Surrogate-model predictions for possibly hypothetical materials (not calculations)

When LaZnTl [P63/mmc] is calculated with ML-r²SCAN, the transverse wave speed cT is 2.17 km/s.
When ZnAuSb [P63/mmc] is calculated with ML-r2SCAN+rVV10, the transverse wave speed cT is 1.30 km/s.
We ran ML-r²SCAN on Bi4Sr2Au [C2/m] and found that its transverse wave speed cT is 1.34 km/s.
When CaZrBi2Te5Pt3 [I-42d] is calculated with ML-r²SCAN, the transverse wave speed cT is 1.56 km/s.
When Ba8Pb4O3 [I4/mmm] is calculated with ML-r2SCAN+rVV10, the transverse wave speed cT is 1.66 km/s.
We ran ML-r²SCAN on HfSc2CdS6 [Pmc21] and found that its transverse wave speed cT is 2.63 km/s.
We ran ML-r²SCAN on BaNiGa2 [Cmcm] and found that its transverse wave speed cT is 2.10 km/s.
We ran ML-r2SCAN+rVV10 on Cu2SnTaTe5 [C2/c] and found that its transverse wave speed cT is 1.61 km/s.
We ran ML-r2SCAN+U on V17O18 [P-1] and found that its transverse wave speed cT is 4.38 km/s.
We ran ML-r²SCAN on Au7CaAl2 [I4/mmm] and found that its transverse wave speed cT is 1.33 km/s.
We ran ML-r2SCAN+rVV10 on Ba3ScUS6 [R-3c] and found that its transverse wave speed cT is 2.55 km/s.
We ran ML-r²SCAN on Zr2Ni3Si5 [P-42m] and found that its transverse wave speed cT is 3.72 km/s.